amorphous Ho$_{0.8}$Hf$_{0.2}$O$_{0.97}$N$_{0.42}$/4H-SiC interface / ML-r²SCAN with hybrid band edges (remark: a learned potential made the glass; this method failed a lab check; 4f levels left out) / conduction band offset (Ho$_{0.8}$Hf$_{0.2}$O$_{0.97}$N$_{0.42}$ relative to 4H-SiC): -0.19 eV
LaBiSe in Pnma, Bi and Se on each other's sites, charge: 0 / ML-r²SCAN+rVV10 / total energy change on exchanging the positions of two nearby atoms: 1.91 eV
ScAs on H-terminated diamond(110) / ML-r²SCAN with HSE06 band edges (remark: this method failed a lab check) / Schottky barrier height for electrons: 4.52 eV
PbAsO3F in P21/c, temperature: 300 / ML-DFT (r2SCAN) / Tr(κ$_{L}$)/3 of the isotopically pure material at room temperature (BTE, r2SCAN functional): 0.92 W/(m·K)
BaIn(BO$_{3}$)F$_{2}$ in #190 / ML-DFT (r2SCAN) / Tr(κ$_{L}$)/3 of the isotopically pure material at room temperature (BTE, r2SCAN functional): 1.42 W/(m·K)
BaYCuSe$_{3}$ in #63, Ni-on-Cu substitution / ML-hybrid DFT (HSE06) (remark: further charges may be stable) / (+/0) donor level above the valence band: 0.58 eV
KAuBr2Cl2 in C2/c / ML-r²SCAN+rVV10 / ΔH$_{f}$: -0.98 eV atom⁻¹
Na$_{5}$Pm$_{2}$Lu$_{3}$Ti$_{5}$O$_{20}$ in #129 / ML-DFT (r2SCAN) / ε(0): 30.0